Neural-network predictions for possibly hypothetical materials

Crystal	Symmetry	Theory	Result
rhombohedral Sr7Ti2Nb4O21	R-3m	ML-r2SCAN	isochoric specific heat at 298 K 0.477 J/(g K)
orthorhombic GaSi3C3N	Amm2	ML-r2SCAN shifted to the HSE06 gap	birefringence at long wavelengths 0.090